formula, space group, method, remark, result
La₃Zn, "P4/mmm, tetragonal", ML-HSE06 hybrid DFT, -, estimated band gap 0.00 eV
Nd₈BiCr₇O₂₄, "P1̄, triclinic", ML-r2SCAN+U, -, incompressibility 185 GPa
In₀.₇₅Ga₀.₂₅As₀.₉₃₇₅Sb₀.₀₆₂₅/GaAsSb (Sb fraction 0.1875) heterojunction on GaAs(001), -, ML-HSE06 + SOC, this method failed a lab check, Ev(first layer) - Ev(second layer) 0.08 eV
Fe₆₅B₂₁Zr₁₄ glass, -, ML-r2SCAN meta-GGA, a learned potential made the glass, material density 7.14 g/cc